These calculated values have been blurred a little, so none is exact.

In this work, the hole barrier from the first layer into the second for the junction between PbHfO3 and BiInO3 on a (001) BaSnO3 substrate at the approximate dielectric-dependent hybrid+SOC level is about 0.31 eV.
In this work, the hole barrier from the first layer into the second for GaAs0.625Sb0.375/GaP0.25Sb0.75 on InP(001) at the approximate HSE06+SOC level is -0.28 eV.
According to approximate HSE06+SOC, the hole barrier from the first layer into the second for the junction between In0.875Al0.125P and In0.4375Ga0.5625As on a (001) InP substrate equals about -0.44 eV.
Approximate HSE06+SOC puts the hole barrier from the first layer into the second for the junction between Al0.875Ga0.125As0.75Sb0.25 and Al0.625Ga0.375P0.5Sb0.5 on a (001) InP substrate at about -0.46 eV.
Using approximate HSE06+SOC, we find that the hole barrier from the first layer into the second for Si/Si0.875Ge0.125 on Si0.25Ge0.75(001) is 0.07 eV.
Modelling the junction between BaZr0.25Hf0.75O3 and LaSc0.25Y0.75O3 on a (001) LaInO3 substrate with approximate dielectric-dependent hybrid+SOC, one finds that the hole barrier from the first layer into the second is about -0.4 eV.
For reference, the approximate HSE06+SOC hole barrier from the first layer into the second for the junction between In0.125Al0.875As and In0.4375Ga0.5625As on a (001) GaAs substrate is -0.7 eV.
